Compound & Theory & Result \\
\hline
Pm$\bar{3}$m RbAu (110) deposited on P$\bar{3}$m1 Ba$_{5}$Ta$_{4}$O$_{15}$ (0001) & ML-r2SCAN+rVV10 with HSE06 band edges & VBO (RbAu − Ba$_{5}$Ta$_{4}$O$_{15}$) 3.5 eV \\
P6$_{3}$/mmc MoTe$_{2}$ (0001) deposited on Fmmm Cs$_{2}$P$_{3}$ (111), coincidence cell 3 & ML-r2SCAN+rVV10 with HSE06 band edges & VBO (MoTe$_{2}$ − Cs$_{2}$P$_{3}$) -0.8 eV \\
R$\bar{3}$m NaInSe$_{2}$ (10$\bar{1}$4) deposited on P$\bar{3}$m1 BaMg$_{2}$Sb$_{2}$ (0001) & ML-r2SCAN+rVV10 with HSE06 band edges & VBO (NaInSe$_{2}$ − BaMg$_{2}$Sb$_{2}$) -1.5 eV \\
P-3m1 CaMg2As2(10-11) on F-43m InSb(110) & ML-r2SCAN+rVV10 with HSE06 band edges & VBO (CaMg$_{2}$As$_{2}$ − InSb) -0.3 eV \\
Ia$\bar{3}$ Y$_{2}$O$_{3}$ (110) deposited on P6$_{3}$mc InN (10$\bar{1}$0) & ML-r2SCAN+rVV10 with HSE06 band edges & VBO (Y$_{2}$O$_{3}$ − InN) -1.6 eV \\
P3$_{1}$21 GeO$_{2}$ (10$\bar{1}$0) deposited on Pmn2$_{1}$ Cu$_{2}$ZnSiS$_{4}$ (010) & ML-r2SCAN+rVV10 with HSE06 band edges & VBO (GeO$_{2}$ − Cu$_{2}$ZnSiS$_{4}$) -3.0 eV \\
Pnnm FeP2(010) on P63/mmc LaSeF(0001) & ML-r2SCAN+rVV10 with HSE06 band edges & VBO (FeP$_{2}$ − LaSeF) -0.1 eV \\
F-43m InAs(111)A on Pbam Ca2SnO4(010) & ML-r2SCAN+rVV10 with HSE06 band edges & VBO (InAs − Ca$_{2}$SnO$_{4}$) 2.7 eV \\